A fitted model's guesses for materials that may not exist (not calculations)

Formula, Method, Remark, Electron barrier [eV]
lanthanum monotelluride/β-Ga2O3(010) stack, ML-r2SCAN with HSE06 band edges, this method failed a lab check, 0.13
TiNi2Ga/germanium(111) stack, ML-r2SCAN with HSE06 band edges, this method failed a lab check, 0.44
NiZn/O-terminated diamond(110) stack, ML-r2SCAN with HSE06 band edges, this method failed a lab check, 3.70
nickel arsenide/diamond(111) stack, ML-r2SCAN with HSE06 band edges, this method failed a lab check, 4.16
Pt3In on ZnS(110), ML-r2SCAN with HSE06 band edges, this method failed a lab check, 1.72
titanium trialuminide/Ga2AsP(001) stack, ML-r2SCAN with HSE06 band edges, this method failed a lab check, 0.85
ZrGa on 3C-SiC(110), ML-r2SCAN with HSE06 band edges, this method failed a lab check, 0.59
ScAg4/InAlAs2(110) stack, ML-r2SCAN with HSE06 band edges, this method failed a lab check, 0.36
pentaniobium trisilicide/gallium nitride (10-10) stack, ML-r2SCAN with HSE06 band edges, this method failed a lab check, 0.90
platinum dialuminide/Ga2AsP(001) stack, ML-r2SCAN with HSE06 band edges, this method failed a lab check, 1.16
Mg5Ga2 on diamond(111), ML-r2SCAN with HSE06 band edges, this method failed a lab check, 4.22
Ti3Ir/aluminum nitride (0001) stack, ML-r2SCAN with HSE06 band edges, this method failed a lab check, 2.74
RuAl on c-BN(001), ML-r2SCAN with HSE06 band edges, this method failed a lab check, 3.30
TiZn2/β-Ga2O3(001) stack, ML-r2SCAN with HSE06 band edges, this method failed a lab check, 0.01
TaPd3/Ga2AsP(001) stack, ML-r2SCAN with HSE06 band edges, this method failed a lab check, 1.05
"TiPt3/silicon(110) stack, with interfacial Ir", ML-r2SCAN with HSE06 band edges, this method failed a lab check, 0.71
V4As3 on GaAs(110), ML-r2SCAN with HSE06 band edges, this method failed a lab check, 0.69
MoRh3/β-Ga2O3(001) stack, ML-r2SCAN with HSE06 band edges, this method failed a lab check, 0.89
scandium phosphide/c-BN(001) stack, ML-r2SCAN with HSE06 band edges, this method failed a lab check, 3.47
platinum digermanide/F-terminated diamond(001) stack, ML-r2SCAN with HSE06 band edges, this method failed a lab check, 1.61
trimolybdenum phosphide/AlGaN2(10-10) stack, ML-r2SCAN with HSE06 band edges, this method failed a lab check, 1.72
VNi2Ga/zinc oxide (000-1) stack, ML-r2SCAN with HSE06 band edges, this method failed a lab check, 0.02
WB on 4H-SiC(000-1), ML-r2SCAN with HSE06 band edges, this method failed a lab check, 1.16
Pt2Te3 on CdS(0001), ML-r2SCAN with HSE06 band edges, this method failed a lab check, 0.41
Re3B on ZnO(0001), ML-r2SCAN with HSE06 band edges, this method failed a lab check, -0.27
SrVO3/4H-SiC(0001) stack, ML-r2SCAN with HSE06 band edges, this method failed a lab check, 1.33
CaAg/AlGaAs2(110) stack, ML-r2SCAN with HSE06 band edges, this method failed a lab check, 0.75
vanadium diantimonide/4H-SiC(0001) stack, ML-r2SCAN with HSE06 band edges, this method failed a lab check, 1.03
osmium dioxide/InAlAs2(001) stack, ML-r2SCAN with HSE06 band edges, this method failed a lab check, 0.79
pentatantalum trisilicide/β-Ga2O3(100) stack, ML-r2SCAN with HSE06 band edges, this method failed a lab check, 0.40
HfPd3/3C-SiC(110) stack, ML-r2SCAN with HSE06 band edges, this method failed a lab check, 0.65
HfPd3 on c-BN(110), ML-r2SCAN with HSE06 band edges, this method failed a lab check, 2.78